Bi<sub>3</sub>Zr<sub>5</sub> (space group C2/m), vacancy-mediated Zr self-diffusion, path: the easiest
functional: ML-r2SCAN on a learned potential's paths
migration energy: 1.36 eV

Rb<sub>4</sub>As<sub>2</sub>PbZn (space group Amm2)
functional: ML-hybrid DFT (HSE06)
estimated bandgap energy: 0.99 eV

SrZrO3/LaAl0.25Ga0.75O3 on BiScO3(001)
functional: an ML model of a dielectric-dependent hybrid + spin-orbit coupling
remark: this method failed a lab check
CBM of LaAl<sub>0.25</sub>Ga<sub>0.75</sub>O<sub>3</sub> relative to SrZrO<sub>3</sub>: 0.05 eV

Pnma LaLuO3(100) on I4/mmm Bi2O2Se(103)
functional: ML-r2SCAN+rVV10 with HSE06 band edges
VBM of LaLuO<sub>3</sub> relative to Bi<sub>2</sub>O<sub>2</sub>Se: -1.53 eV

BiCa<sub>3</sub>I<sub>3</sub> (100) (space group I4<sub>1</sub>32)
functional: ML-DFT (r2SCAN)
r²SCAN ΔE<sub>ads</sub>(S): -0.93 eV

CdMgO<sub>2</sub> (space group R3m), at 300 K
functional: ML-r2SCAN+rVV10
κ<sub>L</sub> (isotopically pure): 21.2 W/m·K

1L ZrS<sub>2</sub> supported on VS<sub>2</sub>
functional: ML-r2SCAN+rVV10
rigid work of separation: 0.25 J/m^2

Au<sub>3</sub>Si on a-HfSiO<sub>4</sub>
functional: ML-DFT (r2SCAN)
remark: a learned potential made the glass
unrelaxed work of adhesion: 0.64 J/m^2